Approximate values from a learned model:

Within ML-DFT (r2SCAN), TiCdWO6 [P-1] is found to have an ε_elec from r2SCAN of 5.10.